Surrogate-model predictions

| Formula | Theory | Remark | Result |
|---|---|---|---|
| HfGe2(010) [Cmcm]/Sb2Te(0001) [P-3m1] stack | ML-estimated r2SCAN+rVV10 | - | ideal work of separation (W_sep) 1.07 J/m² |
| interface between Ir(001) and rock salt-structured SrO(110) | ML-estimated r2SCAN+rVV10 | this method failed a lab check: a work of adhesion's change between two substrates | separation work 1.84 J/m² |
| Ag2F(01-11) [P-3m1]/ZnSnSb2(110) [I-42d] stack | ML-estimated r2SCAN+rVV10 | this method failed a lab check: work of separation | ideal work of separation (W_sep) 1.18 J/m² |
| Pd(111) [Fm-3m]/NbAs(001) [I41md] stack | ML-estimated r2SCAN+rVV10 | - | ideal work of separation (W_sep) 5.08 J/m² |
| FeB(110) [Pnma]/TiC(100) [Fm-3m] stack | ML-estimated r2SCAN+rVV10 | - | ideal work of separation (W_sep) 3.15 J/m² |
| TiCoSb(100) [F-43m]/CsAu(110) [Pm-3m] stack | ML-estimated r2SCAN+rVV10 | - | ideal work of separation (W_sep) 1.07 J/m² |
| TiGa3(101) [I4/mmm]/Pr2O2S(0001) [P-3m1] stack | ML-estimated r2SCAN+rVV10 | this method failed a lab check: work of separation | ideal work of separation (W_sep) 1.29 J/m² |
| AlF3(0001) [R-3c]/Ge(100) [Fd-3m] stack | ML-estimated r2SCAN+rVV10 | - | ideal work of separation (W_sep) 0.57 J/m² |